Approximate values: calculated results with some random noise added.

System: the Au host with K solute at T = 650 K; functional: approximate r2SCAN; segregation energy at the most favorable site: about -1.29 eV.
The approximate HSE06 dopant segregation energy (interface minus Si bulk) for Sb in place of Ge or Si at the interface of Si on Si0.75Ge0.25(001) (1.66×10¹⁴ per cm²) (remark: the alloy is an ordered stand-in) is about 0.01 eV.
[approximate HSE06] The E_bind for neutral pair from neutral constituents (positive = bound) for Be on Ga's site next to N on O's site in β-Ga2O3 (C2/m) is 1.1 eV.
According to approximate HSE06, the metastable (0/-1) CTL below the CBM for a N–Cu defect pair (N(O)–Cu(i)) in monoclinic HfO2 (P2_1/c) equals about 0.30 eV.
[approximate r2SCAN+rVV10 with HSE06 band edges] The conduction-band offset (MoTeSe minus PtSe2) for a vertical MoTeSe/PtSe2 heterostructure of monolayers is -0.03 eV.
In approximate r2SCAN with HSE06 band edges, the electron Schottky barrier associated with ErAs in contact with SiGe(001) (remark: this method failed its lab check; 4f levels left out) is -0.24 eV.
The short answer is that the approximate r2SCAN W_sep (unrelaxed) for Ni3Ga on amorphous ZrO2 (remark: a learned potential made the glass) is 1.7 J/m^2.
[approximate r2SCAN+rVV10] The Wad (unrelaxed) for the As(0001)/1L-MoSSe (Se side down) junction is about 0.63 J/m^2.
Property: metastable (+1/0) CTL below the CBM; system: Cl on O's site next to interstitial O in monoclinic ZrO2 (P21/c) (remark: Cl_O–O_i(0) has rearranged away from the named sites); approximate HSE06 value: about 2.79 eV.
With exchange and correlation described by approximate r2SCAN+rVV10 with HSE06 band edges, the conduction-band offset (InOBr minus MgCl2) for InOBr on MgCl2 is -2.34 eV.
With approximate HSE06, the E_mig along [0 0 1] for O migration by the vacancy mechanism in Si3N4 (P63/m, β-phase, on N's site, paired with a vacancy of N, charge +2) (remark: At the highest saddle the closed shell isn't the lowest electronic state) is about 5.68 eV.
Density functional theory with approximate r2SCAN+rVV10 with HSE06 band edges puts the electron Schottky barrier for the NiAl(110)/1L-PbI2 junction (remark: this method failed a lab check: a barrier's change between two contacts, against spectra) at about 0.37 eV.
